Estimates from a network trained on simulations

We ran ML-r2SCAN+rVV10 shifted to the HSE06 gap on AcKTe$_2$ (space group #194) and found that its Δn (long-wavelength limit) is 0.125.
When HfH2Se (space group R3m) is calculated with ML-DFT (r2SCAN), the vibrational free energy F$_{vib}$ at T = 50 K is 117.7 meV atom⁻¹.
When Au$_2$Bi$_4$FeRu (space group #2) is calculated with ML-r2SCAN+rVV10, the absolute DOS spin polarization at E$_F$ is 0.7 %.
When ordered Zr$_{0.5}$Hf$_{0.5}$Si (space group #11) is calculated with ML-DFT (r2SCAN), the total solar absorptance of an opaque surface is 45.0 %.
When F$_7$Ni$_2$Rb$_3$ (space group #139) is calculated with ML-r2SCAN+U and HSE06, the maximum polar-mode LO frequency ω$_{LO}$ is 476 cm⁻¹.
We ran ML-r2SCAN+SOC on Cl$_3$HgIn (space group #4) and found that its linear spin-splitting coefficient of the conduction band is 0.1219 eV Å.
When BaCaSi (space group #216) is calculated with ML-r2SCAN shifted to the HSE06 gap, the estimated excess of the optical onset over the energy gap is 0.052 eV.
When ordered Sc$_3$Al$_{2.25}$In$_{0.75}$PdRh$_2$ (space group #189) is calculated with ML-DFT (r2SCAN), the ρλ figure of merit along the worst transport axis is 34.7 ×10⁻¹⁶ Ω m².